Surrogate-model predictions

* Ir(001) on a PbO(001) (litharge type) substrate: surrogate r²SCAN+rVV10 (remark: this method failed a lab check: a work of adhesion's change between two substrates) work of separation 1.3 J/m²
* Sn(101) [I4₁/amd] on a MnPt(110) [P4/mmm] substrate: surrogate r²SCAN+rVV10 work of separation 2.42 J/m²